Surrogate-model predictions

Calculations on a vacancy of Ge next to interstitial Co in α-quartz GeO2 with ML-predicted HSE06 (remark: shallow levels aren't counted) yield a (0/-1) level measured from the valence band maximum of 3.56 eV.
Calculations on the nearest-neighbour configuration of Te occupying one O site and C substituting for O in β-Ga2O3 with surrogate HSE06 (remark: shallow levels aren't counted) yield a thermodynamic +6/+4 level above the valence band of 1.02 eV.
With ML-HSE06, we obtain for F substituting for C adjacent to the S_C substitutional defect in 4H-SiC a complex binding energy for total charge +2 of 0.89 eV.
Calculations on a nearest-neighbor pair of K replacing an Al atom and C replacing an O atom in α-Al2O3 with ML-estimated HSE06 (remark: shallow levels aren't counted) yield a +2/+1 ionization level above the VBM of 2.57 eV.